Output of a DFT surrogate for materials that may not exist (not simulated directly):

Calculations on Cl6 Sc1 Y1 (C2) with ML-r2SCAN+rVV10 shifted to the HSE06 gap yield an Abbe number (ν_d) of 32.8.
Calculations on C1 Co3 Ge1 Sc1 (P6/mmm) with ML-r2SCAN meta-GGA (remark: probably metallic, and in good metals electrons carry most of the heat) yield a minimum lattice thermal conductivity of 1.58 W m⁻¹ K⁻¹.
With ML-r2SCAN meta-GGA, we obtain for Zr3Rh7Pd4 (C2/m) a σ_abs/V for a small spherical nanoparticle in water at λ = 400–700 nm of 10.9 μm²/μm³.
With ML-r2SCAN meta-GGA, we obtain for F5 Ga1 Mg1 (P2_12_12_1) a frequency of the strongest IR mode of 513 cm^-1.
Calculations on Sm2Zr4SnPbO15 (Cc) (at 300 K) with ML-r2SCAN meta-GGA yield a lattice thermal conductivity of 1.67 W m⁻¹ K⁻¹.
With ML-r2SCAN meta-GGA, we obtain for Ag3 Ge1 S4 (I-42m) a DOS at E_F of 0.91 per eV per atom.
With ML-HSE06 hybrid DFT, we obtain for Ca1 Ir1 Mn1 O6 (P-31c) an electronic polarizability α_e of 16.8 Å³ per formula unit.
With ML-r2SCAN+rVV10, we obtain for Ag2 Be1 Hg1 O5 (P2_1/m) a predicted direct gap E_g^dir of 0.55 eV.
Calculations on Al3 Cu2 Ga3 Pt2 Zn2 (P6_3/mmc) with ML-r2SCAN meta-GGA yield a worst-axis ρ_0λ of 19.6 ×10⁻¹⁶ Ω m².
With ML-r2SCAN meta-GGA, we obtain for Mg3Pd4Al2 (P-3m1) a reflectivity for light of wavelength 633 nm of 75.3 %.
With ML-HSE06 hybrid DFT, we obtain for BaBeBr4 (Pbam) a bandgap calculated with spin–orbit coupling (SOC) of 5.69 eV.
With ML-r2SCAN+rVV10, we obtain for S5 Sc2 Sr2 (R-3c) an E_CB2 − E_CB1 of 0.06 eV.
With ML-HSE06 hybrid DFT, we obtain for the (112) facet of Ga2 La7 O5 Sc1 Se10 (Pnma) (from the bulk band edges) an E_vac − E_CBM of 3.15 eV.
With ML-r2SCAN+rVV10, we obtain for Bi1 S6 Y3 (P2_1/m) a SOC-corrected cohesive energy of 5.19 eV atom⁻¹.
Calculations on LaInFe4Pd3Pt2Au (Pmmm) with ML-r2SCAN meta-GGA yield a mean sound velocity v_m of 2.30 km s⁻¹.
With ML-r2SCAN meta-GGA, we obtain for BaSnH40C18N10 (I-4) a magnetic moment per atom of 0.000 μB/atom.
Calculations on an YPt3/β-Ga2O3(001) stack with ML-r2SCAN with HSE06 band edges (remark: this method failed a lab check) yield a hole Schottky barrier of 3.88 eV.
With ML-r2SCAN meta-GGA, we obtain for SnCl4·5H2O (C2/c) a r2SCAN E_g w/o SOC of 3.95 eV.
Calculations on Co1 Mo2 N1 Y1 (R-3m) with ML-r2SCAN meta-GGA yield a root mean square (RMS) electron velocity on the Fermi surface of 2.79 ×10⁵ m/s.
With ML-r2SCAN meta-GGA, we obtain for Ga1 La1 O1 Se2 (Pca2_1) (calculated at 300 K) a lattice component of thermal diffusivity of 2.24 mm²/s.
With ML-r2SCAN meta-GGA, we obtain for Ga1 Ir2 Si1 Y1 (P4/nmm) a ρλ of 13.5 ×10⁻¹⁶ Ω m².
With ML-r2SCAN with spin–orbit coupling, we obtain for Y6CdAg2BiTe2F21 (P4mm) a spin-splitting coefficient α_CB of 0.1460 eV Å.
With ML-r2SCAN meta-GGA, we obtain for Ga3 Mg6 Ni1 Sn8 Ti18 (P-3m1) a Poisson's ratio of 0.255.
With ML-r2SCAN meta-GGA, we obtain for Al1 F5 Zn1 (C2/c) a predicted volume deformation potential of the minimum direct band gap of -3.63 eV.